Estimates for ideal, clean interfaces

According to ML-r²SCAN+rVV10, hexagonal Zr5Al3C(10-10) on top of tetragonal W2B(001) has an interfacial work of separation of 4.59 J/m^2.
At the ML-r²SCAN+rVV10 level, rhombohedral NiCl2(0001) on top of monoclinic MgV2O6(001) shows an interfacial work of separation of 0.21 J/m^2.
At the ML-r²SCAN+rVV10 level, a RuAl(110) coating on TiAl-terminated antiperovskite-structured Ti3AlN(111) (remark: this method has passed no lab check, and failed one on pairs that react) shows an interfacial work of separation of 4.85 J/m^2.
At the ML-r²SCAN+rVV10 level, Pt(111) on LaInO3(100) (orthorhombic perovskite structure) (remark: this method failed a lab check: a work of adhesion's change between two substrates) shows an interfacial work of separation of 1.76 J/m^2.
At the ML-r²SCAN+rVV10 level, I4/mmm NbPd3(112) on Pm-3m ScRh3(111) shows an interfacial work of separation of 4.65 J/m^2.
According to ML-r²SCAN+rVV10, a Pd(001) coating on orthorhombic perovskite-structured LaInO3(010) (remark: this method failed a lab check: a work of adhesion's change between two substrates) has an interfacial work of separation of 2.06 J/m^2.
At the ML-r²SCAN+rVV10 level, C15 ScNi2(111) on top of fcc Pd(111) shows an interfacial work of separation of 4.79 J/m^2.
At the ML-r²SCAN+rVV10 level, P63mc PbI2(0001) [4H polytype] on F-43m GaAs(110) shows an interfacial work of separation of 0.2 J/m^2.
According to ML-r²SCAN+rVV10, hexagonal Ti(10-10) on top of tetragonal LaOF(001) (remark: this method failed a lab check: work of separation) has an interfacial work of separation of 1.56 J/m^2.
According to ML-r²SCAN+rVV10, Pm-3m NbRh3(100) on Pm-3m HoTl(100) has an interfacial work of separation of 4.54 J/m^2.
According to ML-r²SCAN+rVV10, rhombohedral LiCoO2(0001) on top of rhombohedral RbLaSe2(11-20) has an interfacial work of separation of 1.01 J/m^2.
At the ML-r²SCAN+rVV10 level, B2 TbMg(111) on top of tetragonal TiAl3(101) shows an interfacial work of separation of 2.65 J/m^2.
According to ML-r²SCAN+rVV10, P4/mmm BaNb4O6(001) on Fm-3m CdO(100) (remark: this method failed a lab check: work of separation) has an interfacial work of separation of 1.54 J/m^2.
At the ML-r²SCAN+rVV10 level, hexagonal Ti(10-11) on top of rhombohedral Pt3Te4(0001) shows an interfacial work of separation of 2.42 J/m^2.
At the ML-r²SCAN+rVV10 level, corundum-type Mg4Nb2O9(0001) on top of cubic LiCl(100) shows an interfacial work of separation of 0.65 J/m^2.
According to ML-r²SCAN+rVV10, cubic ZnSe(110) on top of cubic RbAu(110) has an interfacial work of separation of 0.59 J/m^2.
According to ML-r²SCAN+rVV10, hexagonal Ni3N(10-11) on top of hexagonal Co(10-11) has an interfacial work of separation of 4 J/m^2.
According to ML-r²SCAN+rVV10, cubic MgAu(111) on top of fcc Au(111) has an interfacial work of separation of 2.18 J/m^2.
At the ML-r²SCAN+rVV10 level, CrB-type TaB(010) on top of tetragonal AgInSe2(101) (remark: this method failed a lab check: work of separation) shows an interfacial work of separation of 2.78 J/m^2.
According to ML-r²SCAN+rVV10, tetragonal TiAl(110) on top of hexagonal ZrB2(0001) has an interfacial work of separation of 5.34 J/m^2.
At the ML-r²SCAN+rVV10 level, hexagonal Be(0001) on top of cubic LaSn3(100) shows an interfacial work of separation of 1.88 J/m^2.
According to ML-r²SCAN+rVV10, cubic ThN(111) on top of tetragonal MgF2(100) (remark: this method failed a lab check: work of separation) has an interfacial work of separation of 0.84 J/m^2.
According to ML-r²SCAN+rVV10, fcc Cu(110) on top of C49 ZrSi2(001) has an interfacial work of separation of 2.98 J/m^2.
According to ML-r²SCAN+rVV10, cubic LuNiSb(110) on top of monoclinic Zn2V2O7(110) has an interfacial work of separation of 1.51 J/m^2.
At the ML-r²SCAN+rVV10 level, hexagonal FeSn(10-10) on top of cubic TiW(100) [bcc (100)] shows an interfacial work of separation of 3.22 J/m^2.
According to ML-r²SCAN+rVV10, monoclinic TaON(100) on top of monoclinic YTaO4(001) has an interfacial work of separation of 2.58 J/m^2.
According to ML-r²SCAN+rVV10, hexagonal Zn(0001) on top of hexagonal CdS(10-10) (remark: this method failed a lab check: work of separation) has an interfacial work of separation of 0.68 J/m^2.
At the ML-r²SCAN+rVV10 level, tetragonal Ga2AsP(100) [zincblende (110)] on top of cubic Cu3NbSe4(100) shows an interfacial work of separation of 0.6 J/m^2.
At the ML-r²SCAN+rVV10 level, a Ca(001) coating on TaN(001) (rock salt type) (remark: this method has passed no lab check, and failed one on pairs that react) shows an interfacial work of separation of 1.46 J/m^2.
At the ML-r²SCAN+rVV10 level, cubic V3Ge(100) on top of orthorhombic Ba2ZnAs2(010) (remark: this method failed a lab check: work of separation) shows an interfacial work of separation of 1.67 J/m^2.
According to ML-r²SCAN+rVV10, cubic BaZrO3(110) on top of spinel Mg2GeO4(110) has an interfacial work of separation of 3.18 J/m^2.
According to ML-r²SCAN+rVV10, tetragonal TaMoN(001) on top of cubic LiBr(100) (remark: this method failed a lab check: work of separation) has an interfacial work of separation of 0.53 J/m^2.